Calculated results with some random noise added

approximate HSE06 run on monoclinic HfO2, substitutional F on the O sublattice next to La replacing a Hf atom finished: binding energy (positive if they attract) (Fermi level at the conduction band's bottom) = 0.47 eV
approximate HSE06 run on alpha-Al2O3 [R-3c], Si_Al substitution paired with a Zr atom occupying an Al site finished: defect-pair binding energy for Si_Al(-1) + Zr_Al(-1) → Si_Al–Zr_Al(-2) = 1.87 eV